Surrogate-model predictions

At the ML-r²SCAN+rVV10 level, Ce(111) on BeO(11−20) (wurtzite structure) (remark: this method failed a lab check: a work of adhesion's change between two substrates) shows a work of separation of 1.06 J/m2.
At the ML-r²SCAN+rVV10 level, Ir2Si(001) [Pnma] on top of ZrSiS(001) [P4/nmm] shows a work of separation of 1.26 J/m2.
According to ML-r²SCAN+rVV10, BiTaO4(010) [Pnna] on top of ZnAl2O4(111) [Fd-3m] has a work of separation of 2.56 J/m2.
At the ML-r²SCAN+rVV10 level, As(0001) [R-3m] on top of Sc3InN(100) [Pm-3m] shows a work of separation of 1.76 J/m2.
According to ML-r²SCAN+rVV10, Li(110) on top of TiSi(110) (remark: this method has passed no lab check, and failed one on pairs that react) has a work of separation of 1.79 J/m2.
According to ML-r²SCAN+rVV10, Lu2Sn2O7(110) [Fd-3m] on top of K2S(110) [Fm-3m] has a work of separation of 0.95 J/m2.
At the ML-r²SCAN+rVV10 level, TaRu(101) [P4/mmm] on top of NbSe3(10-1) [P21/m] shows a work of separation of 1.92 J/m2.
According to ML-r²SCAN+rVV10, Pm-3m VRh3(110) on R-3m NaLuS2(10-14) (remark: this method failed a lab check: work of separation) has a work of separation of 2.01 J/m2.